Surrogate-model predictions

## bulk 2H-WS2, Ag_W-Y_W pair
ML-HSE06 results
remark: shallow levels aren't counted
ε(-1/-2) − E_V: 0.79 eV

## α-quartz SiO2, one K atom in an interstitial position and the C_i defect side by side
estimated HSE06 results
remark: shallow levels aren't counted
+2/+1 thermodynamic level (from VBM): 2.3 eV

## zinc-blende SiGe (F-43m), Sb on Si's site next to vanadium (V, which isn't a vacancy) on Si's site, an ordered alloy
ML-estimated DFT-HSE06 results
binding energy Eb (> 0 is attractive) for Sb_Si¹⁺ + vanadium_Si¹⁻ -> (Sb_Si–vanadium_Si)⁰: 0.37 eV

## beta-Si3N4 (P63/m), complex of substitutional indium on the silicon sublattice and a Fe_i interstitial
ML-HSE06 results
binding energy of the pair in charge state +2: 1.66 eV

## BAs (F-43m), Ta(B) diffusing via V(B) in the 0 charge state, zinc-blende
surrogate r2SCAN results
migration enthalpy: 3.75 eV

## tetragonal rutile SnO2, Co interstitial and an extra Fe atom between lattice sites on neighbouring sites
ML-estimated HSE06 results
remark: shallow levels aren't counted
ε(+3/+2) referenced to the valence band edge: 1.74 eV

## HfZrO4 (Pc), Be on Hf's site next to C on O's site, an ordered alloy
ML-HSE06 results
binding energy (Fermi level at mid-gap): 4.09 eV

## diamond-cubic Ge (Fd-3m), arsenic substituting for germanium next to a zinc atom occupying a germanium site
ML-estimated HSE06 results
E_B (neutral): 1.62 eV

## w-AlN, single S atom replacing N adjacent to interstitial Na
ML-estimated HSE06 results
remark: shallow levels aren't counted
(+2/+1) level measured from the valence band maximum: 4.59 eV

## LiTaO3 (R3c), Ar migration by the interstitial mechanism, rhombohedral, charge 0
estimated r2SCAN results
activation energy for migration: 0.98 eV

## In0.5Ga0.5As, with In and Ga in alternate (001) planes (the real alloy is mostly random), W on Ga's site next to Y on Ga's site
surrogate HSE06 results
remark: shallow levels aren't counted
transition level for +2/+1 relative to the VBM: 0.22 eV

## bixbyite In2O3, Mg on In's site next to interstitial Li
ML-HSE06 results
remark: shallow levels aren't counted
location of ε(+1/0) above the valence band edge: 0.37 eV

## crystalline InGaZnO4, with Ga and Zn ordered in rows, Sn_Ga-K_i complex
ML-estimated HSE06 results
binding energy with pair and constituents neutral: -0.37 eV

## orthorhombic Si2N2O, Sb_Si-O_i complex
ML-estimated HSE06 results
remark: shallow levels aren't counted
-1/-3 charge-state transition energy above the VBM: 5.48 eV

## monoclinic HfO2, substitutional Al on the Hf site as a nearest neighbour of substitutional Se on the O site
surrogate HSE06 results
binding energy of the complex formed via Al_Hf(-1) + Se_O(0) → Al_Hf–Se_O(-1): 1.36 eV

## SrTiO3, interstitial Mo, q = +2, tetragonal
ML-HSE06 results
hopping barrier for long-range diffusion: 1.87 eV

## hafnon, HfSiO4, 1NN complex of La at a site normally held by Hf with a vacancy on the Hf sublattice
surrogate HSE06 results
energy released by the reaction La_Hf(-1) + v_Hf(+1) → La_Hf–v_Hf(0): 0.91 eV

## rutile TiO2, nearest-neighbor pair of scandium on the titanium site and magnesium in place of one titanium atom
surrogate HSE06 results
binding energy (Fermi level at mid-gap): -0.17 eV

## ZrO2 (P21/c), interstitial gold diffusion, monoclinic, charge +1
estimated HSE06 results
migration barrier: 2.29 eV

## diamond cubic Si (Fd-3m), Cr_i-Mn_i pair
surrogate HSE06 results
binding energy (positive if they attract) (Fermi level at mid-gap): 0.55 eV

## 3C-GaP, In on Ga's site next to a vacancy of Ga
ML-predicted HSE06 results
defect-pair binding energy for In_Ga(0) + v_Ga(0) → In_Ga–v_Ga(0): 0.15 eV

## 4H-SiC, O-on-C substitution with a single Sn atom replacing Si as its nearest neighbour
ML-HSE06 results
remark: shallow levels aren't counted
transition level below conduction band (+1/0): 1.18 eV

## zinc-blende InP, extra, interstitial iron atom beside substitutional lanthanum on the indium sublattice
ML-HSE06 results
neutral complex dissociation energy: 0.15 eV

## rutile GeO2, Cl in place of one O atom paired with a V_Ge vacancy
estimated HSE06 results
remark: shallow levels aren't counted
ε(-2/-3) above the valence band maximum: 1.94 eV